Machine-learning estimates for materials that may not exist.

## PtMgTeO₆ (P4₂nm)
ML-r2SCAN and HSE06 results
ε_∞: 4.81

## Ti₁₂Ba₂O₂₅ (P1)
ML-HSE06 results
ε_∞: 5.46

## barium peroxide (BaO₂) (I4/mmm)
ML-r²SCAN results
optical dielectric constant calculated with r2SCAN: 3.40

## SnCd₃Tl₄RbCsTe₁₂ (P1̄)
ML-r²SCAN results
optical dielectric constant calculated with r2SCAN: 8.9

## Sm₂CdO₄ (I4̄2d)
ML-HSE06 results
ε_∞: 4.27

## Zr2SiO6 (P-1)
ML-r²SCAN results
ε_∞: 3.95

## K6SrI8 (Fm-3m)
ML-r²SCAN results
optical dielectric constant calculated with r2SCAN: 2.72

## Mg2Hg2W4Se5S5 (Cm)
ML-HSE06, on the structure from r2SCAN results
ε_∞ (HSE06): 9.4

## Mo₃Li₃Na₄O₁₂Cl (Pmn2₁)
ML-r²SCAN results
ε_∞: 2.53

## strontium magnesium pyrophosphate (SrMgP₂O₇) (P2₁/c)
ML-HSE06 results
ε_∞: 2.52

## HfCs₂O₃ (R3̄c)
ML-HSE06 results
ε_∞: 3.11

## Mg14NiPbO16 (P4/mmm)
ML-r²SCAN results
optical dielectric constant calculated with r2SCAN: 3.66

## Ca₃K₂Te₄ (Ibam)
ML-r²SCAN results
optical dielectric constant calculated with r2SCAN: 4.12

## CrTbB₄ (Pbam)
ML-r²SCAN results
ε_∞: 27.9

## C₉H₁₂O₄ (P1̄)
ML-r²SCAN results
optical dielectric constant calculated with r2SCAN: 2.59

## Ba₃PN (P6₃/mmc)
ML-HSE06, on the structure from r2SCAN results
ε_∞ (HSE06): 7.73

## copper zirconate (CuZrO₃) (C2/m)
ML-r²SCAN results
ε_∞: 5.27

## RaOHCl (Pnma)
ML-HSE06 results
ε_∞: 2.81

## Na₂HPO₄·H₂O (P1̄)
ML-r²SCAN results
optical dielectric constant calculated with r2SCAN: 2.25

## Ga₂InSb₃ (Cc)
ML-r2SCANh results
ε_∞: 14.2

## Fe₈Te₃O₁₈ (C2/m)
ML-HSE06, on the structure from r2SCAN+U results
ε_∞: 4.89

## CaSiP₂ (I4̄2d)
ML-r²SCAN results
ε_∞: 8.5

## ZrAg₂O₃ (P2₁2₁2₁)
ML-r²SCAN results
ε_∞: 5.71

## CuGdRaSe₃ (Cmcm)
ML-r²SCAN results
ε_∞: 6.77

## Sr4Al6MoO16 (I-43m)
ML-HSE06 results
ε_∞: 2.53

## SrGe(AsO4)2 (C2/m)
ML-r²SCAN results
ε_∞: 3.12

## La₂InS₄Cl (C2/m)
ML-HSE06 results
ε_∞: 6.26

## Cs3CuO3 (P21/c)
ML-HSE06 results
ε_∞: 3.60

## FeCa₃O₄F (I4/mcm)
ML-r2SCAN+U and HSE06 results
ε_∞: 3.49

## BeDyCsTe₃ (Cmcm)
ML-r²SCAN results
ε_∞: 5.85

## CaSe₂ (P2₁/m)
ML-r2SCAN and r2SCAN+rVV10 results
ε_∞: 8.9

## CrMg₅S₆ (C2/m)
ML-HSE06 results
ε_∞: 5.21